Machine-learning estimates, not calculations

1. monoclinic hafnium dioxide (#14), Ti-Ag pair (Ti_Hf–Ag_Hf): surrogate HSE06 complex binding energy (positive = bound) for (Ag_Hf-Ti_Hf)⁺¹ from Ag_Hf⁺¹ + Ti_Hf⁰ 0.28 eV
2. 3C-SiC (F-43m), Sr on Si's site next to interstitial Na: estimated HSE06 complex binding energy (positive = bound) for E_F at the CBM 1.47 eV
3. ZrO2 (P21/c), Te migration by the interstitial mechanism, monoclinic, charge -2: estimated r2SCAN migration barrier 1.96 eV